Machine-learning estimates, not calculations

With surrogate r2SCAN+rVV10, we obtain for cubic ZrB₁₂(111) with a cubic PdCu₃(100) overlayer an interfacial work of separation of 4.14 J/m².